Machine-learning estimates, not calculations

According to surrogate DFT-HSE06, Zr on Al's site next to interstitial N in α-Al2O3 (R-3c) (remark: shallow levels aren't counted) has a (+1/+2) thermodynamic transition level below the conduction band edge of 5.96 eV.
According to ML-estimated DFT-HSE06, a Mn–Li defect pair (Mn_i–Li_Al) in wurtzite aluminum nitride (remark: shallow levels aren't counted) has a donor ionization energy (0/+1) of 3.96 eV.
According to ML-DFT-HSE06, an Y–Ta defect pair (YBe–TaBe) in wurtzite beryllium oxide (No. 186) (remark: shallow levels aren't counted) has a (−2/−1) thermodynamic transition level below the conduction band edge of 1.02 eV.
At the ML-predicted DFT-HSE06 level, a F–Pt defect pair (F_i–Pt_C) in 4H-silicon carbide (remark: shallow levels aren't counted) shows a (−1/0) thermodynamic transition level below the conduction band edge of 1.16 eV.
At the ML-DFT-HSE06 level, a Nb–As defect pair (NbSi–AsSi) in diamond cubic silicon (remark: shallow levels aren't counted) shows a donor ionization energy (0/+1) of 0.3 eV.
At the estimated DFT-HSE06 level, a vanadium interstitial defect paired with substitutional K on the Ti site in anatase (titanium dioxide) (remark: shallow levels aren't counted) shows a (−1/0) thermodynamic transition level below the conduction band edge of 0.67 eV.
At the ML-estimated DFT-HSE06 level, a Na–H defect pair (Na_i–H_i) in α-quartz germania (No. 152) (remark: shallow levels aren't counted) shows a (0/+2) thermodynamic transition level below the conduction band edge of 1.85 eV.
At the surrogate DFT-HSE06 level, a Mn–N defect pair (Mn_i–N_O) in hafnia (HfO2) (No. 29) (remark: shallow levels aren't counted) shows a (−1/0) thermodynamic transition level below the conduction band edge of 1.87 eV.